Estimated by a model fitted to DFT

Within ML-predicted r2SCAN, Pd(i) in charge state +1 in AlN in P63mc (wurtzite) is found to have a migration energy of 0.97 eV. Within estimated r2SCAN, mobile interstitial As [-1] in ZrSiO4 (zircon-type) is found to have an activation energy for migration of 0.62 eV. Within surrogate HSE06, Ga on interstitial sites with charge -1 in BeO (wurtzite) is found to have a hopping barrier for long-range diffusion of 1.1 eV. C on Se moving with a neighbouring V_Se carrying total charge -2 in zinc-blende ZnSe was studied in surrogate HSE06, where its diffusion barrier equals 2.42 eV. Interstitial As diffusion in HfO2 in P21/c (monoclinic, charge +5) was studied in surrogate r2SCAN, where its migration energy equals 2.84 eV. Within ML-predicted HSE06, the interstitial Fe atom carrying total charge +3 in SiC in F-43m (3C) is found to have an activation energy for migration of 3.04 eV. Vacancy-assisted Sr on Ta sites (with V_Ta) in Ta (bcc) was studied in ML-predicted r2SCAN, where its energy barrier for diffusion (excluding formation) equals 1.25 eV. Ge migration by the interstitial mechanism in BN in F-43m (zinc-blende, charge +4) was studied in ML-predicted r2SCAN, where its rate-limiting migration barrier equals 3.25 eV. Sulfur migration by the vacancy mechanism in Y2O3 in Ia-3 (bixbyite, on O's site, paired with a vacancy of O, charge 0) was studied in ML-predicted r2SCAN, where its activation energy for migration equals 2.9 eV. The 0 state of the Te_Ge-V_Ge pair in Ge (diamond-cubic) was studied in estimated r2SCAN, where its migration enthalpy equals 1.1 eV. Within estimated HSE06, Na on the Ga site paired with a Ga vacancy in charge state -3 in zinc-blende GaSb is found to have a kinetic barrier to long-range diffusion of 2.04 eV. Sb migration by the interstitial mechanism in Ga2O3 in C2/m (β-phase, charge +1) was studied in ML-predicted HSE06, where its long-range migration barrier equals 0.55 eV. Within ML-estimated r2SCAN, the +1 state of mobile interstitial Br in WS2 in P63/mmc (bulk 2H) is found to have a migration barrier of 0.66 eV. Within ML-r2SCAN, W on the Cd site paired with a Cd vacancy in charge state 0 in CdTe (zinc-blende) is found to have a long-range migration barrier of 1.79 eV. O-site C with an adjacent O vacancy, q = -2 in Sc2O3 (bixbyite) was studied in ML-r2SCAN, where its diffusion barrier equals 2.91 eV. Within surrogate HSE06, mobile interstitial As [-1] in rutile TiO2 is found to have a hopping barrier for long-range diffusion of 1.02 eV. Interstitial Co with charge +1 in ZrO2 (tetragonal) was studied in ML-predicted r2SCAN, where its long-range migration barrier equals 1.93 eV. Within ML-estimated r2SCAN, diffusing N interstitials, q = 0 in quartz-type GeO2 is found to have a diffusion barrier of 1.45 eV. The Ru interstitial in charge state +1 in bulk 2H-MoS2 was studied in ML-r2SCAN, where its long-range migration barrier equals 1.17 eV. Within surrogate r2SCAN, Co_int in the +3 charge state in zinc-blende ZnTe is found to have a migration barrier of 0.82 eV. Diffusing Sn interstitials carrying total charge +4 in In0.5Ga0.5As, with In and Ga in alternate (001) planes (the real alloy is mostly random) was studied in ML-estimated r2SCAN, where its migration energy equals 1.48 eV. Diffusing Lu interstitials in the +1 charge state in CaF2 (fluorite-type) was studied in estimated HSE06, where its migration barrier equals 1.6 eV. Vacancy-mediated Si diffusion in ZnS in F-43m (zinc-blende, on Zn's site, paired with a vacancy of Zn, charge 0) was studied in estimated r2SCAN, where its migration enthalpy equals 2.1 eV. I migration by the interstitial mechanism in C in Fd-3m (diamond-cubic, charge +3) was studied in estimated r2SCAN, where its activation energy for migration equals 6.06 eV. Interstitial Cr [+1] in BAs in F-43m (zinc-blende) was studied in ML-predicted HSE06, where its hopping barrier for long-range diffusion equals 2 eV. Within surrogate HSE06, the Mg interstitial with charge 0 in silicon is found to have a rate-limiting migration barrier of 1.22 eV. Within surrogate r2SCAN, Y atom at an interstitial site with charge +1 in HfSiO4 (zircon-type) is found to have a migration energy of 0.36 eV. The interstitial Pd atom [+2] in InP in F-43m (zinc-blende) was studied in ML-predicted r2SCAN, where its long-range migration barrier equals 0.83 eV. Within ML-predicted r2SCAN, vacancy-assisted Zn on N sites (with V_N) in TiN (rock-salt) is found to have a migration energy of 3.37 eV. Al migration by the interstitial mechanism in Si2N2O in Cmc21 (orthorhombic, charge -1) was studied in surrogate r2SCAN, where its activation energy for migration equals 1.43 eV. The Ti_Mg–V_Mg complex with charge -2 in rock-salt MgO was studied in ML-estimated r2SCAN, where its kinetic barrier to long-range diffusion equals 2.46 eV. Within estimated HSE06, Cr(i) carrying total charge +2 in HfZrO4 in Pc (ordered ferroelectric) is found to have a migration barrier of 2.35 eV.